Estimated by a model fitted to DFT

When Fm-3m ZrN(100) on P63/m PrBr3(11-20) is calculated with ML-r2SCAN+rVV10 (remark: this method failed a lab check: work of separation), the work of separation is 0.58 J/m². When cubic Yb(100) on top of cubic Cu3Au(111) is calculated with ML-r2SCAN+rVV10, the work of separation is 2.5 J/m². We ran ML-r2SCAN+rVV10 on P6/mmm LaCu2(0001) on P63/mmc Zr(0001) and found that its work of separation is 3.4 J/m². When Pm-3m Fe4N(100) on P4/nmm CaHBr(001) is calculated with ML-r2SCAN+rVV10 (remark: this method failed a lab check: work of separation), the work of separation is 0.43 J/m². When tetragonal CuInSe2(101) on top of wurtzite-derived Zn2PN3(100) is calculated with ML-r2SCAN+rVV10, the work of separation is 0.7 J/m². We ran ML-r2SCAN+rVV10 on WC-type MoP(10-10) on top of cubic Na2Se(110) (remark: this method failed a lab check: work of separation) and found that its work of separation is 0.74 J/m². When I41/amd MoB(001) on I41/amd ScVO4(110) is calculated with ML-r2SCAN+rVV10 (remark: this method failed a lab check: work of separation), the work of separation is 1.3 J/m². When cubic LaPd3(110) on top of cubic HfN(100) is calculated with ML-r2SCAN+rVV10, the work of separation is 2.59 J/m².